| Crystal | Space group | Theory | Result |
|---|---|---|---|
| CaNa6H8 | Fm-3m | ML-r2SCAN+rVV10 shifted to the HSE06 gap | Abbe number 20.4 |
| ErHg2S3 | P-3m1 | ML-DFT-r2SCAN | solar absorptance at zero transmittance 69.1 % |